AlSb/AlP heterojunction, coherently strained to (001)-oriented GaAs by ML-HSE06 with spin–orbit coupling (remark: this method failed a lab check) => valence band offset of AlSb with respect to AlP 1.58 eV
GaAs0.125Sb0.875/Al0.9375Ga0.0625As on In0.125Al0.875As(001) by ML-HSE06 with spin–orbit coupling (remark: this method failed a lab check) => valence band offset of GaAs₀.₁₂₅Sb₀.₈₇₅ with respect to Al₀.₉₃₇₅Ga₀.₀₆₂₅As 1.50 eV